Task: estimate the ML-r2SCAN+rVV10 result for Tl3Ga6CoSe11 (Cmce, no. 64).
Answer: energy of the next same-spin conduction band above the lowest conduction band 0.01 eV

Task: estimate the ML-r²SCAN result for TaNiIr (P-62m, no. 189).
Answer: speed of longitudinal sound waves 4.92 km/s